crystal	space group	case	theory	remark	result
interface between Sn(100) and Cu2O(111)	-	-	ML-r2SCAN+rVV10 with HSE06 band edges	-	Schottky barrier to the conduction band 0.93 eV
tetragonal SnCa2PbI8(112) surface	I4/mmm, No. 139	-	ML-r2SCAN meta-GGA	-	IP 6.06 eV
triclinic AlTl2Cd3F11	P1, No. 1	-	ML-r2SCAN meta-GGA	-	bulk modulus B_0 49.5 GPa
rhombohedral silver metaborate(0001) surface	R-3m, No. 166	-	ML-r2SCAN+rVV10	-	IP 4.79 eV
crystalline Zr3ScC4 on amorphous HfO2	-	-	ML-r2SCAN meta-GGA	a learned potential made the glass	work of separation with slabs frozen at the interface geometry 3.59 J/m²
PdSr on amorphous Al2O3	-	-	ML-r2SCAN meta-GGA	a learned potential made the glass; this method failed a lab check	Φ_m,eff 3.30 eV
monoclinic Zn4HfN4(001) surface	C2/m, No. 12	from the bulk band edges	ML-r2SCAN meta-GGA	-	IP 4.24 eV
monoclinic Ni8Ga2Sb	C2/m, No. 12	-	ML-r2SCAN meta-GGA	-	estimated band-gap energy 0.00 eV
hexagonal ruthenium	P63/mmc, No. 194	tantalum dissolved at low concentration	ML-r2SCAN meta-GGA	-	dissolution energy from the elemental solute -0.71 eV
trigonal ScNHF	P-3m1, No. 164	-	ML-HSE06+D3	-	estimated band-gap energy 4.27 eV
hexagonal Zr2Mn3Ir(0001) surface	P63/mmc, No. 194	-	ML-r2SCAN meta-GGA	-	ΔE_ads(HCOO) at the r²SCAN level -3.69 eV
MgI2(0001) [P-3m1] deposited on NaRhO2(0001) [R-3m]	-	-	ML-r2SCAN+rVV10 with HSE06 band edges	-	ΔE_v (MgI2 relative to NaRhO2) -3.19 eV
monoclinic La3Al5O12	Cm, No. 8	O_La, growth conditions giving the lowest defect formation energy	ML-r2SCAN with HSE06 band edges	further charges may be stable	formation energy ΔE_f with the Fermi level at the center of the bandgap 4.02 eV
tetragonal TiGeO4	I41/amd, No. 141	-	ML-DD-RSH-CAM with spin-orbit coupling	-	estimated band-gap energy 5.44 eV
monoclinic Cs3BaW2F14	C2/m, No. 12	-	ML-r2SCAN+U	-	effective mass (holes) 28.7 mₑ
triclinic Cr6Fe3Sb2AsO18	P-1, No. 2	-	ML-r2SCAN+U	without LO-TO splitting	highest-frequency Γ mode without LO–TO splitting 742 cm⁻¹
rhombohedral Mg3Rh4Ta	R-3m, No. 166	-	ML-r2SCAN meta-GGA	-	bulk modulus B_0 160 GPa
Pm-3m YPt3(100) on P63/mmc CaIn2P2(0001)	-	-	ML-r2SCAN+rVV10 with HSE06 band edges	this method failed a lab check	Schottky barrier to the conduction band 1.17 eV
interface of PbZr0.25Ti0.75O3 with Ca0.5Pb0.5SnO3, (001) orientation, at the in-plane lattice constant of KTaO3	-	-	an ML model of a dielectric-dependent hybrid + SOC	this method failed a lab check	ΔE_c (Ca0.5Pb0.5SnO3 relative to PbZr0.25Ti0.75O3) 0.76 eV
rhombohedral magnesium cyanamide	R-3m, No. 166	S_N	ML-r2SCAN with HSE06 band edges	further charges may be stable	charge-state transition level (1+/0) referenced to the VBM 2.77 eV
a-Ga0.84Sr0.12Y0.04O1.44	-	-	ML-r2SCAN meta-GGA	a learned potential made the glass	ΔE_f -2.40 eV atom⁻¹
β-Al0.5In0.25Ga1.25O3/β-Al1.5Ga0.5O3 on β-In0.25Ga1.75O3(001)	-	-	an ML model of a dielectric-dependent hybrid + SOC	this method failed a lab check	ΔE_c (β-Al1.5Ga0.5O3 relative to β-Al0.5In0.25Ga1.25O3) 0.97 eV
trigonal Ca(SCN)2·4H2O	P3221, No. 154	-	ML-r2SCAN+rVV10	-	estimated band-gap energy 4.75 eV
Rb3SnF7	P4/mbm	-	ML-r2SCAN meta-GGA	-	electron band mass 0.68 mₑ
Ca7(CN2)3F8	R-3m	-	ML-HSE06 hybrid DFT	-	estimated band-gap energy 5.38 eV
monoclinic HZO(101) surface	P2/c, No. 13	from the bulk band edges	ML-HSE06 hybrid DFT	-	IP 8.10 eV
tetragonal Hf6TaV2Se18(001) surface	P4/nmm, No. 129	-	ML-r2SCAN meta-GGA	-	electron work function 5.51 eV
Li10Hg3Zn2Sn5S20	C2	-	ML-r2SCAN meta-GGA	-	electron band mass 0.34 mₑ
stack with a mixed oxide of indium (75%) and niobium (25%) between amorphous SiO2 and amorphous HfO2	-	-	ML-r2SCAN meta-GGA	a learned potential made the glass; this method failed a lab check; the HfO2 is largely crystalline	threshold voltage shift -0.121 V
a-AlSiOxNy (Al:Si = 69:31, O:N = 88:12)	-	-	ML-r2SCAN meta-GGA	a learned potential made the glass	ΔE_f -2.79 eV atom⁻¹
hexagonal GaSnTaO6(10-10) surface	P6322, No. 182	from the bulk band edges	ML-r2SCAN meta-GGA	-	IP 7.69 eV
AlInN2(100) [Pmc21] [wurtzite (11-20)] covered by Au(111) [Fm-3m], fit 2	-	-	ML-r2SCAN+rVV10	this method failed a lab check	ideal work of separation 1.69 J/m²